These calculated values have been blurred a little, so none is exact.

For a system consisting of substitutional C on the O site adjacent to interstitial H (C_O–H_i) in bixbyite In2O3 (remark: the host may rearrange around C_O–H_i(+3)), the approximate HSE06 metastable transition level ε(+3/+2) measured down from the CBM is about 0.20 eV.
Q: What is the approximate r2SCAN energy of the highest saddle point for an impurity jump for Se-vacancy-assisted migration of Se-site N in bulk 2H-WSe2 (P63/mmc, singly positive)? A: 3.15 eV.
Modelling CuAl(10-1) on a TcP3(100) substrate (remark: this method failed a lab check: a barrier's change between two metals on one substrate) with approximate r2SCAN+rVV10 with HSE06 band edges, one finds that the barrier height ΦBp is 1.1 eV.
[approximate HSE06] The Eb (> 0 is attractive) for n-type limit, EF = Ec for B on Si's site next to interstitial Na in diamond cubic Si (Fd-3m) is about 0.12 eV.
We report the approximate HSE06 + SOC dopant segregation energy referenced to the bulk for As_Si at the a-Ti0.50(Si,Ge)0.50/Si0.5Ge0.5 contact (sample 7, plane 3, site 1, neighbours: 3 Ge, 1 Si) as about -0.65 eV.
The approximate HSE06 functional places the transition level ε(+1/0) measured from the VBM for substitutional Sc on the Hf site (ScHf) in orthorhombic HfO2 (Pca21) (remark: the host may rearrange around Sc_Hf(+1)) at about 0.35 eV.
For reference, the approximate r2SCAN site energy inside Si0.5Ge0.5 with respect to that inside Si for Mg in place of Ge or Si at the interface of Si0.5Ge0.5 on Si(111) (1.95×10¹⁴ per cm²) (remark: the alloy is an ordered stand-in) is -0.55 eV.
The predicted ΔE_seg (GaAs bulk → interface) for the Si-for-Al or Si-for-Ga substitution at the heterointerface of Al0.25Ga0.75As on (001)-oriented GaAs (1.56×10¹⁴ cm⁻²), using approximate HSE06, is about 0.02 eV.
With approximate r2SCAN, the ΔE_seg (GaAs bulk → interface) for the GaAs/Ge(001) heterojunction with H incorporated interstitially at the interface (0.78×10¹⁴ cm⁻²) (remark: another sort of site lies lower) is -0.5 eV.
Note that the approximate r2SCAN vacancy formation energy E_f for Ni-vacancy-assisted migration of Ni-site Au in fcc Ni (Fm-3m) is 1.83 eV.
The approximate HSE06 + SOC number for the dopant segregation energy referenced to the bulk of selenium replacing silicon at site 3 (surrounded by 4 Ti and 2 Si) in atomic plane 1 of sample 14 of an amorphous Ti0.50Si0.50 contact on silicon is about -1.44 eV.
The approximate PBE0 data give the metastable transition level ε(-5/-6) measured from the VBM for substitutional Si on the Hf site adjacent to substitutional Ta on the Hf site (SiHf–TaHf) in orthorhombic HfO2 (Pca21) (remark: some electrons of Si_Hf–Ta_Hf(-6) may be the host's own; Si_Hf–Ta_Hf(-6) may not be converged; the host may rearrange around Si_Hf–Ta_Hf(-6)) as about 6.56 eV.
What does approximate r2SCAN+rVV10 give for the ideal work of separation (unrelaxed) of 1L Sb2Te3 supported on Ru(10-11) (remark: the sheet didn't stay whole)? about 3.84 J/m2.
According to approximate HSE06, the transition level ε(+1/-1) measured down from the CBM for a vacancy of Ga next to interstitial H in beta-Ga2O3 (C2/m) (remark: the host may rearrange around v_Ga–H_i(+1); v_Ga–H_i can rearrange into a lower defect) equals about 3.18 eV.
Checked the approximate r2SCAN+rVV10 with HSE06 band edges band offset CBM(film) − CBM(substrate) for P6322 CaTa4O11(11-22) on P-3m1 BaMg2As2(10-11) and got about -0.3 eV.
Approximate HSE06 | F as an interstitial at the interface of Si0.5Ge0.5 on Si(110) (1.19×10¹⁴ per cm²) (remark: the alloy is an ordered stand-in) | site energy inside Si0.5Ge0.5 with respect to that inside Si | about 0.07 eV
